Task: estimate the ML-r²SCAN result for the yttrium nickel copper antimonide Y2Ni3CuSb4 [P-4m2].
Answer: C33 151 GPa

Task: estimate the ML-r²SCAN result for LaZnSbO [R-3m].
Answer: C33 114 GPa

Q: What does ML-r2SCAN+rVV10 give for BaGe3 [C2/m]?
A: The C33 is 81 GPa.

Q: What does ML-r²SCAN give for the calcium yttrium palladium telluride CaYPd4Te2 [P-6m2]?
A: The C33 is 105 GPa.

Q: What does ML-r2SCAN+rVV10 give for Cs2Te3 [Cmc21]?
A: The C33 is 25 GPa.

Q: What does ML-r2SCAN+rVV10 give for C2H20CuRb2N6O22P6 [P-1]?
A: The C33 is 49 GPa.

Task: estimate the ML-r2SCAN+rVV10 result for CuGaCOCl4 [P-1].
Answer: C33 18 GPa

Q: What does ML-r²SCAN give for Y3Ag3PdZn2 [P-62m]?
A: The C33 is 102 GPa.

Q: What does ML-r²SCAN give for the zirconium scandium titanium nitride Zr2Sc7TiN13 [P21/m]?
A: The C33 is 359 GPa.

Task: estimate the ML-r²SCAN result for VFe2Co4Cu2Pt19 [I4/mmm].
Answer: C33 318 GPa

Q: What does ML-r2SCAN+rVV10 give for S18Cu12F4I2N2 [P-1]?
A: The C33 is 70 GPa.

Q: What does ML-r2SCAN+rVV10 give for ThGeO6 [C2/m]?
A: The C33 is 124 GPa.